Machine-learning estimates for real and hypothetical materials (not simulated directly):

Within ML-DFT (r2SCAN), orthorhombic Ag1 Sc1 Se4 Zr1 (Imma) is found to have a pressure coefficient of the band gap dE_g/dP of -37 meV/GPa.
triclinic As2 F12 Pb1 (P1̄) was studied in ML-r²SCAN+rVV10, where its pressure coefficient of the band gap dE_g/dP equals -16 meV/GPa.